Estimated by a model fitted to DFT

| Formula | Theory | Remark | Work of separation W_sep [J/m^2] |
|---|---|---|---|
| P21/m V2O5(001) on Fm-3m SrS(100) | estimated r2SCAN+rVV10 | - | 0.5 |
| hexagonal NbAu2 (11-20)/orthorhombic nickel germanide (101) interface | estimated r2SCAN+rVV10 | - | 3.3 |
| orthorhombic titanium digermanide (001)/body-centered cubic lithium (111) interface | estimated r2SCAN+rVV10 | - | 1.8 |
| C2/m Nb2Se(100) on Fm-3m LaN(100) | estimated r2SCAN+rVV10 | this method failed a lab check: work of separation | 1.3 |
| trigonal magnesium iodide (01-11)/orthorhombic barium bromide (001) interface | estimated r2SCAN+rVV10 | - | 0.3 |
| monoclinic boron carbide (010)/cubic rubidium fluoride (100) interface | estimated r2SCAN+rVV10 | - | 0.3 |
| tantalum nitride (10-11) [P-6m2]/spinel magnesium scandium sulfide (110) interface | estimated r2SCAN+rVV10 | this method failed a lab check: work of separation | 1.9 |
| bct indium (101)/hexagonal potassium arsenide (0001) interface | estimated r2SCAN+rVV10 | this method failed a lab check: work of separation | 0.7 |